# Output of a DFT surrogate for possibly hypothetical materials (not simulated directly)

With ML-r2SCAN, we obtain for Ni3As2Se2 in No. 12 a formation energy of -0.25 eV per atom.

With ML-r2SCAN, we obtain for Ca2Cu3Al2 in Cmcm a B0 of 66 GPa.

With ML-r2SCAN, we obtain for La2AlGa6 in No. 164 a predicted bandgap of 0.00 eV.

With ML-r2SCAN+D4, we obtain for the (001) face of BiSCl (bismuth sulfide chloride) in No. 59 an ionization energy of 6.97 eV.

With ML-r2SCAN, we obtain for U3Mn2Cu4As3S9 in No. 99 a B0 of 75 GPa.

With ML-r2SCAN, we obtain for CuAu3Zn8 in No. 69 a formation energy of -0.13 eV per atom.

Calculations on LaPt12 in I4/mmm with ML-r2SCAN yield a formation energy of -0.30 eV per atom.

With ML-r2SCAN+rVV10, we obtain for R32 Ni3S2(21-31) on R-3m Ba3P2O8(0001) (remark: this method failed a lab check) a work of separation of 0.37 J m⁻².